# Estimates from a network trained on simulations for possibly hypothetical materials

[ML-r²SCAN with HSE06's shift] a-Zr-La-Sc-O (cation ratio Zr:La:Sc = 43:37:20) (remark: a learned potential made the glass; this method failed a lab check): predicted Tauc gap energy E_T = 5.2 eV
[ML-DFT (r2SCAN)] Co4 Ge1 Tc3 in I4/mmm: formation energy from the elements = 0.1 eV/atom
[ML-DFT (r2SCAN)] A15 wolfram, isolated Si impurity: solution energy relative to the elemental solute = 0.2 eV
[ML-r²SCAN with HSE06's shift] a-Zn-Hf-Si-In-O (cation ratio Zn:Hf:Si:In = 56:20:16:8) (remark: a learned potential made the glass; this method failed a lab check): predicted Tauc gap energy E_T = 3.6 eV
[ML-hybrid DFT (HSE06)] Mg1 Mn2 Ni3 O8 in Imm2: predicted band gap = 2.2 eV
[ML-r²SCAN+rVV10] P6₃/mmc Ti₂AlN(0001)/P3̄m1 CaMg₂As₂(0001) (remark: this method failed a lab check): interfacial work of separation = 1.8 J m-2
[ML-r²SCAN with HSE06 band edges] neptunium(V) oxide (Np₂O₅) in Cm, tungsten substitutional on neptunium (WNp) (remark: further charges may be stable): (+/0) charge transition level above the VBM = 2.2 eV
[ML-HSE06 + spin-orbit coupling] In₀.₂₅Ga₀.₇₅As₀.₀₆₂₅Sb₀.₉₃₇₅/In₀.₆₈₇₅Ga₀.₃₁₂₅As₀.₅P₀.₅ interface, coherently strained to (001)-oriented GaSb (remark: this method failed a lab check): valence band offset of In₀.₂₅Ga₀.₇₅As₀.₀₆₂₅Sb₀.₉₃₇₅ with respect to In₀.₆₈₇₅Ga₀.₃₁₂₅As₀.₅P₀.₅ = 0.6 eV